ML-r2SCAN gives rhombohedral Mg<sub>3</sub>Ti<sub>8</sub>Pd<sub>4</sub>Au (R3m) an estimated band-gap energy of 0.0 eV.
ML-r2SCAN+rVV10 gives the AlSb(110)/ZrAl<sub>3</sub>(101) interface (remark: this method failed a lab check) a W<sub>sep</sub> of 1.7 J/m2.
ML-r2SCAN+rVV10 gives Ba2Pb(TeO3)3 (P3) a conduction-band effective mass of 1.2 m0.
ML-r2SCAN+rVV10 predicts that Al-Ba-Sr-O-N glass (cation ratio Al:Ba:Sr = 76:15:9, N/(N+O) = 0.31) (remark: a learned potential made the glass) has a density of 3.7 g/cc.
ML-r2SCAN+rVV10 with HSE06 band edges predicts that Pm-3m FeNi3(111) on P-3m1 Ge2Sb2Te5(0001) (remark: this method failed a lab check) has an E<sub>c</sub> − E<sub>F</sub> at the interface of -0.1 eV.
ML-r2SCAN predicts that Y2Mg8Ga2Si5 (P1) has a plasma frequency ω<sub>p</sub> of 2.7 eV.
ML-HSE06 gives tetragonal Y<sub>5</sub>InTe<sub>8</sub> (I-4) an estimated band-gap energy of 0.9 eV.
ML-r2SCAN+rVV10 with HSE06 band edges gives a Fe(100) contact on LaOBr(001) (remark: this method failed a lab check) an E<sub>c</sub> − E<sub>F</sub> at the interface of 1.0 eV.
ML-r2SCAN+rVV10 gives the (151) facet of orthorhombic WPdBi<sub>3</sub> (Cmmm) a vacuum work function of 4.0 eV.
ML-HSE06 predicts that tetragonal LaZrGe<sub>3</sub> (I-42d) has an estimated band-gap energy of 0.0 eV.
ML-HSE06 gives amorphous Si14Ga6Se49Te31 (remark: a learned potential made the glass) an estimated bandgap without tail states of 1.8 eV.
ML-r2SCAN gives the point defect Va<sub>La</sub><sup>0</sup> in hexagonal La<sub>3</sub>YIr<sub>2</sub>O<sub>9</sub> (P6<sub>3</sub>/mmc) (at the La-rich extreme) a defect formation energy of 8.2 eV.